Output of a DFT surrogate for materials that may not exist (not calculations):

ML-r2SCAN + SOC run on RbCsS (Pnma) finished: r2SCAN gap with the coupling = 2.84 eV
ML-r2SCAN + SOC run on C₂Cl₇F₇N₂ (P3) finished: r2SCAN gap with the coupling = 3.70 eV
ML-r2SCAN + SOC run on Cs2PdI4 (I4/mmm) finished: r2SCAN gap with the coupling = 1.01 eV
ML-r2SCAN + SOC run on MgSc2Te4 (I-4) finished: r2SCAN gap with the coupling = 1.06 eV
ML-r2SCAN + SOC run on C₂H₇BaO₈P (P2₁/c) finished: r2SCAN gap with the coupling = 5.49 eV
ML-r2SCAN + SOC run on C₂GaO₆Y (P2₁/c) finished: r2SCAN gap with the coupling = 4.68 eV
ML-r2SCAN + SOC run on AgEr₂KS₄ (Pc) (remark: 4f levels left out) finished: r2SCAN gap with the coupling = 2.03 eV
ML-r2SCAN + SOC run on AcAs₄Li₆NaSr (Cc) finished: r2SCAN gap with the coupling = 1.20 eV